Compound & Space group & Case & Functional & Remark & Result \\
\hline
CaAg$_{2}$VO$_{4}$ & P-1 & - & ML-r2SCAN+U & - & predicted electronic band gap 0.53 eV \\
B2 VTc(100) on top of rhombohedral RbLaS2(0001) & - & - & ML-r2SCAN+rVV10 & this method failed a lab check & work of separation 0.29 J/m2 \\
Ba$_{2}$Ti$_{4}$O$_{9}$F$_{2}$ & C2/m & vanadium at the titanium position & ML-DD-RSH-CAM & further charges may be stable & transition level ε(+1/0) measured from the VBM 2.17 eV \\
Cu$_{2}$Zn$_{2}$Ga & P-3m1 & - & ML-r2SCAN & - & predicted electronic band gap 0.00 eV \\
non-crystalline In$_{0.56}$Zn$_{0.24}$Sn$_{0.12}$Al$_{0.08}$O$_{x}$ & - & - & ML-r2SCAN+rVV10 & a learned potential made the glass & E-modulus 110 GPa \\
CsCuSe & I4/mmm & - & ML-r2SCAN & - & compression modulus 15.1 GPa \\
(10-12)-oriented NaC$_{3}$O$_{3}$N$_{3}$H$_{3}$Cl surface & P6$_{3}$/mmc & - & ML-r2SCAN & - & surface energy γ 0.25 J/m2 \\
LuPaO$_{4}$ & P-62m & - & ML-r2SCAN & - & predicted electronic band gap 2.90 eV \\
Ag$_{3}$NbS$_{4}$ & P-43m & $\mathrm{Hf_{Nb}}$ center & ML-DD-RSH-CAM & further charges may be stable & transition level ε(0/−1) measured from the VBM 0.68 eV \\
Zr$_{2}$NbAl$_{6}$ & P6/mmm & - & ML-r2SCAN & - & predicted electronic band gap 0.00 eV \\
In$_{x}$Al$_{1-x}$N (x = 0.25)/In$_{x}$Al$_{1-x}$N (x = 0.3125) heterojunction, (10−10) orientation, at the in-plane lattice constant of GaN & - & - & ML-HSE06+SOC & this method failed a lab check & conduction band offset E$_{c}$(second layer) − E$_{c}$(first layer) -0.24 eV \\
Fm-3m Al(111) on C2/c MgCO3(110) & - & - & ML-r2SCAN+rVV10 with HSE06 band edges & this method failed a lab check & electron Schottky barrier 1.81 eV \\